A machine-learned model estimated all of the following values to approximate the stated functional; they are not calculations or measurements. Some random noise has been added.

In the surrogate r2SCAN description of Al on a host lattice site at the interface that Si(001) forms with VIr (relaxed from COD 2310206) (remark: an idealized interface), the dopant segregation energy is about -1.43 eV.
Next is an interstitial Ta atom at the BaGe6/Si(001) interface (remark: an idealized interface), where surrogate r2SCAN puts the best-site segregation energy at about -1.3 eV.
We consider the Cr_i defect at the junction of Sb and SiGe(001) (remark: an idealized interface), for which the surrogate r2SCAN dopant segregation energy is -1.0 eV.
[surrogate r2SCAN] The dopant segregation energy (positive if the dopant prefers the semiconductor interior to every interface site) for one B atom in an interstitial position at the Ca5Ge3 (relaxed from COD 1525750)/Si(001) interface (remark: an idealized interface) is -3.10 eV.
Surrogate r2SCAN segregation energy (energy change on moving the dopant from inside the semiconductor to its most stable interface site) for an interface between Pb (fcc) and Si(110) containing substitutional P on the Si site (remark: an idealized interface): -1.34 eV.
Here the segregation energy per atom (most stable interface position minus a position inside the semiconductor) for the amorphous Ti0.8B0.2O1.63N0.18/SiGe(001) interface with an interstitial Cu atom (remark: an idealized interface; a learned potential made the glass) is given by surrogate r2SCAN as -0.6 eV.
According to surrogate r2SCAN, the segregation energy (minimum dopant energy over interface sites minus its energy within the semiconductor) for Ga at a site normally held by Ge at the interface of Sn (white tin) on Ge(111) (remark: an idealized interface) equals -0.2 eV.
Method: surrogate r2SCAN; property: segregation energy (best interface site versus semiconductor bulk, negative values favour pile-up); structure: an extra Cu atom between lattice sites at the Hf2Cu/Ge(001) interface (remark: an idealized interface); value: -2.2 eV.
If surrogate r2SCAN is used for the Ni interstitial at the buried interface of amorphous Ga0.9Al0.1O1.5-covered Si(001) (remark: an idealized interface; a learned potential made the glass), the resulting interface segregation energy (lowest-energy interface site minus semiconductor bulk site) is -0.1 eV.
Checked the surrogate r2SCAN segregation energy (best interface site versus semiconductor bulk, negative values favour pile-up) for an interstitial Co atom placed at the Pd2Ge-on-SiGe(001) interface (remark: an idealized interface) and got -1.8 eV.
Applied to S at an interstitial site at the interface of Ru on Ge(111) (remark: an idealized interface), surrogate r2SCAN gives the segregation energy (energy change on moving the dopant from inside the semiconductor to its most stable interface site) as about -2.5 eV.
Evaluating the best-site segregation energy for Pt at an interstitial site at the PdGe/Ge(111) interface (remark: an idealized interface) with surrogate r2SCAN gives -2.39 eV.
The surrogate r2SCAN number for the best-site segregation energy of a single Al interstitial at the interface between Rh2Sn and Si(111) (remark: an idealized interface) is about -2.9 eV.
Within the surrogate r2SCAN approximation, the segregation energy (minimum dopant energy over interface sites minus its energy within the semiconductor) for S at an interstitial site at the boundary between Ge(111) and a film of TiAl (L10) (remark: an idealized interface) takes the value -1.0 eV.
For an interface between Nb and Ge(111) containing an interstitial Pt atom (remark: an idealized interface), we find the surrogate r2SCAN dopant segregation energy (best interface site relative to the semiconductor interior, negative if the interface is preferred) to be -2.74 eV.
For a single Sc interstitial at the plane of contact between Y2In and SiGe(001) (remark: an idealized interface), surrogate r2SCAN gives the segregation energy (final minus initial energy as the dopant leaves the semiconductor interior for the best interface site) as -3.62 eV.
